Ni$_4$Sb$_2$O$_9$ (Pbcn, orthorhombic) by ML-DFT (r2SCAN) → bulk modulus 183 GPa
LiAlTiO$_4$ (Imma, orthorhombic) by ML-r²SCAN+U → bulk modulus 155 GPa
SrCa(SO4)2 (P-3m1) by ML-DFT (r2SCAN) → bulk modulus 64 GPa
La5Mo5I2Cl3O20 (Pc) by ML-DFT (r2SCAN) → bulk modulus 58 GPa
GaMoRhS$_5$ (P6$_3$/m, hexagonal) by ML-DFT (r2SCAN) → bulk modulus 35.6 GPa
Hf7Ni9Ge4 (Pna21) by ML-DFT (r2SCAN) → bulk modulus 173 GPa
Y$_3$O$_4$I (I$\bar{4}$m2, tetragonal) by ML-DFT (r2SCAN) → bulk modulus 76 GPa
Pt$_5$Ni$_3$Te (P4/nmm, tetragonal) by ML-DFT (r2SCAN) → bulk modulus 156 GPa
La$_4$SnSb$_2$Te (I$\bar{4}$m2, tetragonal) by ML-r²SCAN+rVV10 → bulk modulus 56 GPa
Ba$_3$Si$_4$H$_{16}$BrN$_2$Cl$_5$ (P2$_1$/c, monoclinic) by ML-r²SCAN+D4 → bulk modulus 19.2 GPa
LiGaMo$_4$O$_8$ (F$\bar{4}$3m, cubic) by ML-r²SCAN+U → bulk modulus 155 GPa
Fe$_2$HfCO$_6$ (P1, triclinic) by ML-r²SCAN+U → bulk modulus 147 GPa